Surrogate-model predictions

ML-predicted r²SCAN+rVV10 gives zirconium triselenide (001) with an osmium monosilicide (110) overlayer a work of separation (WoS) of 1.01 J/m2.